Machine-learning estimates, not calculations

RuAl(110) on PtSi(210) (MnP structure) by surrogate r²SCAN+rVV10 (remark: this method has passed no lab check, and failed one on pairs that react) -> ideal work of separation 3.1 J/m²
tetragonal germanium dioxide (100)/tin telluride (100) junction by surrogate r²SCAN+rVV10 -> ideal work of separation 0.5 J/m²
diniobium carbide (100)/cesium peroxide (011) junction by surrogate r²SCAN+rVV10 (remark: this method failed a lab check: work of separation) -> ideal work of separation 3 J/m²
copper(110)/Ag3Sn(001) junction by surrogate r²SCAN+rVV10 -> ideal work of separation 2.3 J/m²
lead(110)/Sr2In2O5(100) junction by surrogate r²SCAN+rVV10 (remark: this method failed a lab check: work of separation) -> ideal work of separation 2 J/m²
Mo3Al2C(100)/iridium(100) junction by surrogate r²SCAN+rVV10 -> ideal work of separation 5.2 J/m²
tantalum digermanide (10-11)/silver(110) junction by surrogate r²SCAN+rVV10 -> ideal work of separation 1.9 J/m²
cobalt monosilicide (111)/SrZn2P2(0001) junction by surrogate r²SCAN+rVV10 (remark: this method failed a lab check: work of separation) -> ideal work of separation 2.2 J/m²
Fddd TiSi2(001) on Pm-3n Nb3Te(111) by surrogate r²SCAN+rVV10 -> ideal work of separation 3.7 J/m²
hexagonal cadmium selenide (0001)A/Mg4Ta2O9(0001) junction by surrogate r²SCAN+rVV10 -> ideal work of separation 0.6 J/m²
trichromium silicide (110)/NdGa2(10-12) junction by surrogate r²SCAN+rVV10 -> ideal work of separation 3.7 J/m²
vanadium(100)/silicon(100) junction by surrogate r²SCAN+rVV10 (remark: this method failed a lab check: work of separation) -> ideal work of separation 4.1 J/m²